Values estimated by a neural network for materials that may not exist:

We ran ML-r2SCAN on amorphous SiO2/HfO2 with an oxide layer of Sc, at 3.6×10¹⁴ cations/cm² (remark: a learned potential made the glass; this method failed a lab check; the HfO2 is largely crystalline) and found that its V$_{th}$ shift is -0.118 V.
We ran ML-r2SCAN on amorphous SiO$_{2}$/HfO$_{2}$ with a mixed-oxide dipole layer (50% Nb, 50% Ta) (remark: a learned potential made the glass; this method failed a lab check; the HfO2 is largely crystalline) and found that its V$_{th}$ shift is -0.224 V.
We ran ML-r2SCAN on amorphous SiO$_{2}$/HfO$_{2}$ with a mixed-oxide dipole layer (75% Ce, 25% Y) (remark: a learned potential made the glass; this method failed a lab check; the HfO2 is largely crystalline) and found that its V$_{th}$ shift is -0.459 V.
When amorphous SiO2/HfO2 with an oxide layer of 50% Ag and 50% Y is calculated with ML-r2SCAN (remark: a learned potential made the glass; this method failed a lab check; the HfO2 is largely crystalline), the V$_{th}$ shift is -0.855 V.
When amorphous SiO$_{2}$/HfO$_{2}$ with a mixed-oxide dipole layer (75% Bi, 25% Nb) is calculated with ML-r2SCAN (remark: a learned potential made the glass; this method failed a lab check; the HfO2 is largely crystalline), the V$_{th}$ shift is -0.576 V.
When amorphous SiO2/HfO2 with an oxide layer of 75% Ta and 25% Ba is calculated with ML-r2SCAN (remark: a learned potential made the glass; this method failed a lab check; the HfO2 is largely crystalline), the V$_{th}$ shift is -0.550 V.
When amorphous SiO$_{2}$/HfO$_{2}$ with a mixed-oxide dipole layer (75% Ca, 25% Zr) is calculated with ML-r2SCAN (remark: a learned potential made the glass; this method failed a lab check; the HfO2 is largely crystalline), the V$_{th}$ shift is -0.691 V.
When amorphous SiO$_{2}$/HfO$_{2}$ with a mixed-oxide dipole layer (75% Sn, 25% Nd) is calculated with ML-r2SCAN (remark: a learned potential made the glass; this method failed a lab check; the HfO2 is largely crystalline), the V$_{th}$ shift is -0.168 V.
We ran ML-r2SCAN on amorphous SiO$_{2}$/HfO$_{2}$ with a mixed-oxide dipole layer (75% V, 25% Sn) (remark: a learned potential made the glass; this method failed a lab check; the HfO2 is largely crystalline) and found that its V$_{th}$ shift is -0.178 V.
When amorphous SiO2/HfO2 with an oxide layer of 50% Mo and 50% Pr is calculated with ML-r2SCAN (remark: a learned potential made the glass; this method failed a lab check; the HfO2 is largely crystalline), the V$_{th}$ shift is -0.401 V.
When amorphous SiO$_{2}$/HfO$_{2}$ with a mixed-oxide dipole layer (75% Y, 25% Po) is calculated with ML-r2SCAN (remark: a learned potential made the glass; this method failed a lab check; the HfO2 is largely crystalline), the V$_{th}$ shift is -0.684 V.
We ran ML-r2SCAN on amorphous SiO2/HfO2 with an oxide layer of 75% Ce and 25% Tm (remark: a learned potential made the glass; this method failed a lab check; the HfO2 is largely crystalline) and found that its V$_{th}$ shift is -0.428 V.
When amorphous SiO$_{2}$/HfO$_{2}$ with a mixed-oxide dipole layer (50% V, 50% Gd) is calculated with ML-r2SCAN (remark: a learned potential made the glass; this method failed a lab check; the HfO2 is largely crystalline), the V$_{th}$ shift is -0.260 V.
We ran ML-r2SCAN on amorphous SiO2/HfO2 with an oxide layer of 75% Ti and 25% In (remark: a learned potential made the glass; this method failed a lab check; the HfO2 is largely crystalline) and found that its V$_{th}$ shift is -0.088 V.
We ran ML-r2SCAN on amorphous SiO$_{2}$/HfO$_{2}$ with a mixed-oxide dipole layer (75% Sc, 25% Tc) (remark: a learned potential made the glass; this method failed a lab check; the HfO2 is largely crystalline) and found that its V$_{th}$ shift is -0.215 V.
When amorphous SiO$_{2}$/HfO$_{2}$ with a mixed-oxide dipole layer (50% V, 50% Zr) is calculated with ML-r2SCAN (remark: a learned potential made the glass; this method failed a lab check; the HfO2 is largely crystalline), the V$_{th}$ shift is -0.164 V.
When amorphous SiO2/HfO2 with an oxide layer of 75% Al and 25% Ga is calculated with ML-r2SCAN (remark: a learned potential made the glass; this method failed a lab check; the HfO2 is largely crystalline), the V$_{th}$ shift is 0.195 V.
We ran ML-r2SCAN on amorphous SiO$_{2}$/HfO$_{2}$ with a mixed-oxide dipole layer (75% Ac, 25% Sr) (remark: a learned potential made the glass; this method failed a lab check; the HfO2 is largely crystalline) and found that its V$_{th}$ shift is -0.756 V.
When amorphous SiO$_{2}$/HfO$_{2}$ with a mixed-oxide dipole layer (75% Mg, 25% Hg) is calculated with ML-r2SCAN (remark: a learned potential made the glass; this method failed a lab check; the HfO2 is largely crystalline), the V$_{th}$ shift is -0.622 V.
When amorphous SiO$_{2}$/HfO$_{2}$ with a mixed-oxide dipole layer (75% Ta, 25% La) is calculated with ML-r2SCAN (remark: a learned potential made the glass; this method failed a lab check; the HfO2 is largely crystalline), the V$_{th}$ shift is -0.264 V.
We ran ML-r2SCAN on amorphous SiO$_{2}$/HfO$_{2}$ with a mixed-oxide dipole layer (50% Ca, 50% Na) (remark: a learned potential made the glass; this method failed a lab check; the HfO2 is largely crystalline) and found that its V$_{th}$ shift is -1.264 V.
We ran ML-r2SCAN on an amorphous SiO$_{2}$/HfO$_{2}$ stack with a layer of mercury oxide at a cation areal density of 3.6×10¹⁴ cm⁻² (remark: a learned potential made the glass; this method failed a lab check; the HfO2 is largely crystalline) and found that its V$_{th}$ shift is -0.661 V.
When amorphous SiO$_{2}$/HfO$_{2}$ with a mixed-oxide dipole layer (50% Al, 50% Tl) is calculated with ML-r2SCAN (remark: a learned potential made the glass; this method failed a lab check; the HfO2 is largely crystalline), the V$_{th}$ shift is -0.729 V.